# Predictions of a model fitted to DFT for possibly hypothetical materials

Calculations on ZnTe/In0.3125Al0.6875As on GaAs(001) with ML-HSE06 with spin–orbit coupling (remark: this method failed a lab check) yield a valence band discontinuity ΔE_v (positive if higher in the first layer) of 0.57 eV.
With ML-HSE06 with spin–orbit coupling, we obtain for the junction between MgxZn1−xO (x = 0.375) and AlxGa1−xN (x = 0.375) (substrate: Al0.8125Ga0.1875N(0001)) (remark: this method failed a lab check) a valence band discontinuity ΔE_v (positive if higher in the first layer) of 0.04 eV.